Machine-learning estimates, not calculations

surrogate HSE06 gives a chlorine–fluorine defect pair (Cl_C–F_C) in diamond (carbon) a binding energy (positive if they attract) (Cl_C(0) + F_C(-1) → Cl_C–F_C(-1)) of 7.13 eV.
ML-HSE06 predicts that manganese hopping between interstitial positions in zinc-blende boron arsenide in F4̄3m (+2 charge state) has a migration barrier of 1.8 eV.
ML-HSE06 predicts that a beryllium–chlorine defect pair (Be_Ga–Clᵢ) in gallium nitride has a binding energy (positive if they attract) (Fermi level at the valence band's top) of 1.46 eV.
estimated HSE06 gives a beryllium–titanium defect pair (Be_Hf–Ti_Hf) in m-hafnium oxide a binding energy (positive if they attract) (Be_Hf(-2) + Ti_Hf(0) → Be_Hf–Ti_Hf(-2)) of 0.32 eV.
ML-HSE06 gives Be on Al's site next to Li on Al's site in α-Al2O3 in R-3c a binding energy (positive if they attract) (Fermi level at the conduction band's bottom) of -0.94 eV.
ML-estimated HSE06 gives Se on N's site next to Zr on Al's site in wurtzite AlN in P63mc a binding energy (positive if they attract) (Se_N(+1) + Zr_Al(-1) → Se_N–Zr_Al(0)) of 1.36 eV.
surrogate HSE06 gives a hydrogen–lithium defect pair (Hᵢ–Liᵢ) in silicon a binding energy (positive if they attract) (H_i(+1) + Li_i(+1) → H_i–Li_i(+2)) of -0.31 eV.
surrogate HSE06 predicts that a rhenium–nickel defect pair (Re_B–Niᵢ) in hexagonal boron nitride has a binding energy (positive if they attract) (Re_B(+1) + Ni_i(+1) → Re_B–Ni_i(+2)) of 0.61 eV.
ML-HSE06 gives an aluminum–phosphorus defect pair (Al_Hf–P_Hf) in ordered Hf₀.₅Zr₀.₅O₂ in Pc (chemically ordered alloy) (remark: shallow levels aren't counted) a transition level above valence band (0/-2) of 4.43 eV.
estimated HSE06 predicts that an arsenic–platinum defect pair (As_C–Pt_Si) in 4H-silicon carbide has a binding energy (positive if they attract) (As_C(+1) + Pt_Si(-2) → As_C–Pt_Si(-1)) of 1.52 eV.
ML-r²SCAN gives scandium hopping between interstitial positions in β-gallium oxide in C2/m (+1 charge state) a migration barrier of 1.08 eV.
ML-HSE06 predicts that F on O's site next to interstitial Cu in alpha-quartz SiO2 in P3221 has a binding energy (positive if they attract) (F_O(+1) + Cu_i(+2) → F_O–Cu_i(+3)) of -1.83 eV.
estimated HSE06 predicts that a boron–zirconium defect pair (B_La–Zr_La) in hexagonal lanthanum oxide in P3̄m1 (remark: shallow levels aren't counted) has a transition level above valence band (-2/-3) of 4.85 eV.
ML-predicted HSE06 gives a sodium–oxygen defect pair (Naᵢ–Oᵢ) in C-type yttrium oxide a binding energy (positive if they attract) (Na_i(+1) + O_i(0) → Na_i–O_i(+1)) of 0.14 eV.
ML-estimated HSE06 predicts that a scandium–nickel defect pair (Sc_Zr–Niᵢ) in monoclinic zirconia has a binding energy (positive if they attract) (Sc_Zr(-1) + Ni_i(-1) → Sc_Zr–Ni_i(-2)) of 0.13 eV.
surrogate HSE06 predicts that a germanium–lanthanum defect pair (Ge_Ti–La_Ti) in antiferrodistortive strontium titanate has a binding energy (positive if they attract) (Ge_Ti(0) + La_Ti(-1) → Ge_Ti–La_Ti(-1)) of -0.03 eV.
estimated r²SCAN predicts that migration of the Se_Ag–v_Ag pair in silver has a migration barrier of 0.57 eV.
ML-r²SCAN predicts that B migration by the interstitial mechanism in GeO2 in P3121 (α-quartz, charge -1) has a migration barrier of 2.05 eV.
estimated HSE06 predicts that a silver–zirconium defect pair (Ag_Si–Zr_Si) in hafnium silicate in I4₁/amd (remark: shallow levels aren't counted) has a transition level above valence band (-2/-3) of 2.87 eV.
ML-estimated HSE06 predicts that a copper–fluorine defect pair (Cu_Ga–Fᵢ) in gallium arsenide (remark: shallow levels aren't counted) has a transition level above valence band (-1/-2) of 0.78 eV.
ML-predicted HSE06 gives antimony hopping between interstitial positions in zinc telluride (+3 charge state) a migration barrier of 1.12 eV.
ML-predicted HSE06 predicts that a silicon–vacancy defect pair (Si_Mo–v_Mo) in molybdenite (molybdenum disulfide) in P6₃/mmc has a binding energy (positive if they attract) (Si_Mo(-1) + v_Mo(-1) → Si_Mo–v_Mo(-2)) of 0.93 eV.